Estimates, from a fitted model

For each compound: ML-estimated band gap [eV]; ML-estimated coefficient of thermal conductivity [W/(m K)]; ML-estimated formation energy [eV per atom]
CsPb0.7Sr0.3F3: 5.07, 0.60, -2.9
V6Cu11S26: 1.07, 3.24, -0.60
CaFe2N2: 0.72, 8.0, -0.64
Cu6PO5Cl: 2.59, 1.12, -1.1
GaSe0.04Te0.96: 1.61, 6.0, -0.55
NaEuH3: 1.78, 4.12, -0.54
Sr3NdTaSiO9: 4.85, 1.26, -3.4
Rb4Ag9Te6PSe3: 1.15, 0.232, -0.49
Rb1.95K0.05WI6: 0.98, 0.57, -0.9
Cs0.6Rb1.4NaVCl6: 2.51, 0.81, -2.0
B0.94Al0.06As: 1.82, 333, -0.15
Ru0.99Ir0.01O2: 0.58, 33.2, -1.1
Sr3Gd2Bi6P4Se25: 1.20, 0.50, -0.79
TeMo3O7Cl0.8I5.2: 1.29, 1.13, -1.2
Tl1.7Li0.3GeTe3: 0.54, 0.380, -0.30
Li2Pd(IO3)6: 2.03, 1.35, -0.60
Rb3Ta3Si2O13: 4.36, 1.68, -3.0
Ti3Br9Cl: 1.65, 0.88, -1.5
I-42m Li2EuSeS4: 1.51, 1.92, -1.3
Ga5RbS6: 2.85, 2.37, -1.1
Na1.75Cs0.25Ga2GeS6: 3.29, 1.20, -1.0
HfGeTe3.2Se0.8: 0.63, 0.95, -0.64
Sb0.92Ru0.08Br3: 1.98, 0.485, -0.60
AlNbPbO5: 3.45, 1.77, -2.6